{"compound": "palladium", "system": "isolated Bi solute atom", "method": "ML-r²SCAN", "dissolution energy from the elemental solute [eV]": -0.96}
{"compound": "amorphous Ga0.4Si0.08As0.16Te0.36", "method": "ML-HSE06", "remark": "a learned potential made the glass", "estimated Eg excluding tail states [eV]": 1.77}
{"compound": "CuErO2(01-15)", "space_group": "R-3m", "method": "ML-r²SCAN", "remark": "4f levels left out", "ionization potential (IP) [eV]": 4.50}
{"compound": "monolayer MoSSe (Se side down) on Pb(100)", "method": "ML-r2SCAN+rVV10", "unrelaxed interfacial cleavage energy [J/m2]": 0.38}